These calculated values have been blurred a little, so none is exact

approximate HSE06 gives $\mathrm{Mg_{Si}}$-$\mathrm{Al_{Si}}$ in β-silicon nitride an E$_{b}$ for $\mathrm{Al_{Si}}^{-}$ + $\mathrm{Mg_{Si}}^{-}$ -> ($\mathrm{Al_{Si}}$–$\mathrm{Mg_{Si}}$)$^{2-}$ (positive if bound) of -0.06 eV.

approximate HSE06 gives $\mathrm{Ti_{Hf}}$-$\mathrm{La_{Hf}}$ in HZO (No. 7) (alloy in an ordered configuration) an E$_{b}$ for neutral defects (positive if bound) of 0.25 eV.

approximate HSE06 predicts that $\mathrm{Li_{i}}$-$\mathrm{In_{Ga}}$ in β-gallium oxide (No. 12) has an E$_{b}$ for E$_{F}$ at the CBM (positive if bound) of 0.21 eV.

approximate HSE06 gives Sb on Sn's site next to Ta on Sn's site in rutile SnO2 (P42/mnm) an E$_{b}$ for $\mathrm{Sb_{Sn}}^{+}$ + $\mathrm{Ta_{Sn}}^{+}$ -> ($\mathrm{Sb_{Sn}}$–$\mathrm{Ta_{Sn}}$)$^{2+}$ (positive if bound) of 0.05 eV.

approximate HSE06 gives $\mathrm{H_{i}}$-$\mathrm{V_{N}}$ in h-boron nitride an E$_{b}$ for E$_{F}$ at the VBM (positive if bound) of 0.73 eV.

approximate HSE06 gives $\mathrm{Mn_{Ga}}$-$\mathrm{Ca_{Ga}}$ in wurtzite gallium nitride (No. 186) an E$_{b}$ for neutral defects (positive if bound) of 1.3 eV.

approximate HSE06 gives Hf on Si's site next to a vacancy of O in alpha-quartz SiO2 (P3221) an E$_{b}$ for neutral defects (positive if bound) of 0.08 eV.

approximate HSE06 gives $\mathrm{Si_{Hf}}$-$\mathrm{Ca_{Hf}}$ in baddeleyite-type hafnium oxide (remark: the host may rearrange around Ca_Hf–Si_Hf(+1); a lower state of Ca_Hf–Si_Hf(+1) may be missing; the host may rearrange around Ca_Hf(0)) an E$_{b}$ for Fermi level at the host's own trapped hole's level (positive if bound) of 1 eV.

approximate HSE06 gives $\mathrm{Ta_{Zr}}$-$\mathrm{N_{O}}$ in baddeleyite (zirconia) an E$_{b}$ for $\mathrm{N_{O}}^{4+}$ + $\mathrm{Ta_{Zr}}^{+}$ -> ($\mathrm{N_{O}}$–$\mathrm{Ta_{Zr}}$)$^{5+}$ (positive if bound) of -0.89 eV.

approximate HSE06 gives $\mathrm{P_{Te}}$-$\mathrm{Cl_{Te}}$ in sphalerite-type cadmium telluride (remark: the host may rearrange around Cl_Te–P_Te(+2); the host may rearrange around P_Te(+1)) an E$_{b}$ for $\mathrm{Cl_{Te}}^{+}$ + $\mathrm{P_{Te}}^{+}$ -> ($\mathrm{Cl_{Te}}$–$\mathrm{P_{Te}}$)$^{2+}$ (positive if bound) of 0.32 eV.

approximate HSE06 gives $\mathrm{Sn_{Ga}}$-$\mathrm{Si_{Ga}}$ in zinc-blende gallium arsenide (No. 216) an E$_{b}$ for E$_{F}$ at the CBM (positive if bound) of -0.44 eV.

approximate HSE06 gives a vacancy of Mo next to a vacancy of Mo in 2H-MoS2 (P63/mmc) (remark: v_Mo–v_Mo can rearrange into a lower defect) an E$_{b}$ for $\mathrm{V_{Mo}}^{0}$ + $\mathrm{V_{Mo}}^{0}$ -> ($\mathrm{V_{Mo}}$–$\mathrm{V_{Mo}}$)$^{0}$ (positive if bound) of 2.35 eV.